A fitted model's guesses for real and hypothetical materials (not simulated directly).

A manganese substitutional on copper in CaCuSF [P4/nmm, tetragonal] was studied in ML-r²SCAN with HSE06 band edges (remark: further charges may be stable), where its trap level E_t − E_v (+/0) equals 2.35 eV.